KRh2As2 (I4/mmm)
functional: ML-r2SCAN
bulk modulus: 52 GPa